At the ML model of a dielectric-dependent hybrid+SOC level, the CaTiO3/BiScO3 heterojunction, pseudomorphic on Ba0.5Pb0.5Hf0.25Sn0.75O3(001) (remark: this method failed a lab check) shows a conduction band offset (second layer relative to the first layer) of 0.46 eV. According to an ML model of a dielectric-dependent hybrid+SOC, the LaSc0.75In0.25O3/BaHf0.25Sn0.75O3 heterojunction, pseudomorphic on KNbO3(001) (remark: this method failed a lab check) has a conduction band offset (second layer relative to the first layer) of -2.11 eV.